| crystal | symmetry | method | r.m.s. Fermi speed [×10⁵ m/s] |
|---|---|---|---|
| Ru6Zn3Ca2SrC4 | P4/mmm | ML-DFT (r2SCAN) | 3.5 |
| NbTi2Zr | Pmma | ML-DFT (r2SCAN) | 2.9 |
| Cr3Ni2Rh3 | Immm | ML-DFT (r2SCAN) | 2.6 |
| Sn3Ta2Sc4N3 | C2/c | ML-DFT (r2SCAN) | 4.7 |